Estimated by a model fitted to DFT

Crystal & Method & Remark & Work of separation [J m-2] \\
\hline
P4/mmm CuAu(001) on P6/mmm AlB2(10-11) & estimated r²SCAN+rVV10 & - & 3.17 \\
hexagonal Nb2GaC (0001)/TiSi2 (001) [Fddd] interface & estimated r²SCAN+rVV10 & - & 4.62 \\
rhombohedral HgIn (10-14)/hexagonal AlB2 (10-12) interface & estimated r²SCAN+rVV10 & - & 1.38 \\
D022 NbGa3 (112)/rhombohedral LiPb (11-20) interface & estimated r²SCAN+rVV10 & - & 1.53 \\
hexagonal ZrNi3 (10-10)/rock-salt InTe (100) interface & estimated r²SCAN+rVV10 & - & 2.15 \\
orthorhombic W2C (010)/fcc Pd (110) interface & estimated r²SCAN+rVV10 & - & 4.57 \\
cubic InAs (110)/orthorhombic Pb3O4 (100) interface & estimated r²SCAN+rVV10 & - & 0.69 \\
orthorhombic PtSi (101)/hexagonal AlB2 (0001) interface & estimated r²SCAN+rVV10 & - & 3.02 \\
I4/mmm MoSi2(110) on P4/nmm WO3(001) & estimated r²SCAN+rVV10 & this method failed a lab check: work of separation & 1.26 \\
orthorhombic TiSi (210)/ε-ZnO2H2 (001) interface & estimated r²SCAN+rVV10 & this method failed a lab check: work of separation & 1.53 \\
orthorhombic RuB2 (001)/tetragonal Sn (101) interface & estimated r²SCAN+rVV10 & - & 2.84 \\
body-centered tetragonal In (110)/orthorhombic CsCuO (100) interface & estimated r²SCAN+rVV10 & this method failed a lab check: work of separation & 0.65 \\